ML estimates for possibly hypothetical materials:

With ML-r2SCAN meta-GGA, we obtain for As2 Sn2 Y5 (Cmce, #64) a formation energy of -1.2 eV per atom.

With ML-HSE06 hybrid DFT, we obtain for hydrogen in an interstitial position in beryllium telluride (P-3m1, #164) (remark: further charges may be stable) an acceptor ionization energy (0/−) of 0.7 eV.

Calculations on the (11-21) surface of Ca3 Cr3 Mg1 Ti1 (P6222, #180) with ML-r2SCAN+rVV10 yield a surface energy σ of 0.9 J/m².

Calculations on the (103) surface of Au4 Gd1 S4 Zr1 (P4/mmm, #123) with ML-r2SCAN meta-GGA yield a WF of 4.6 eV.

Calculations on InGe8Sb (P4/nmm) with ML-r2SCAN+rVV10 yield a formation energy of 0.1 eV per atom.

With ML-r2SCAN meta-GGA, we obtain for AlSiO2P (Cc) a predicted VBM–CBM gap of 2.9 eV.

Calculations on the (210) surface of Al1 P1 S1 Zn1 (Pna21, #33) with ML-r2SCAN+rVV10 yield a VBM depth below vacuum of 6.0 eV.

Calculations on Cu3Au(111) in contact with fluorite-type SrF2(111) with ML-r2SCAN+rVV10 with HSE06 band edges yield an n-SBH of 3.8 eV.

Calculations on Ag6 Cl24 K7 Mn3 (P-1, #2) with ML-r2SCAN+U+rVV10 yield a B_0 of 26 GPa.

With ML-r2SCAN meta-GGA, we obtain for a NiSi2/CdSe(000-1) Schottky junction an interfacial energy of 0.9 J/m².

With ML-r2SCAN meta-GGA, we obtain for a neutral vacancy on the silicon sublattice in nickel monosilicide (Pnma, #62) (Si-rich) a defect formation enthalpy ΔH_f of 1.7 eV.

Calculations on W4Au3Rh (P4/mmm) with ML-r2SCAN meta-GGA yield a predicted VBM–CBM gap of 0.0 eV.

Calculations on a dilute solid solution of chromium in rhenium (P63/mmc, #194) with ML-r2SCAN meta-GGA yield an E_sol relative to the pure solute element of 0.1 eV.

Calculations on Ag2 Li5 Ta1 Te6 (Cc, #9) with ML-r2SCAN+rVV10 yield a shear modulus of 7 GPa.

Calculations on the (110) surface of Mg1 Nb1 Rh1 (F-43m, #216) with ML-RPBE yield an oxygen adsorption energy calculated with the RPBE functional of -2.0 eV.

Calculations on a neutral vacancy on the lanthanum sublattice in MgLa2O(OH)6·2H2O (P-1, #2) (La-rich) with ML-r2SCAN+rVV10 yield a defect formation enthalpy ΔH_f of 13.4 eV.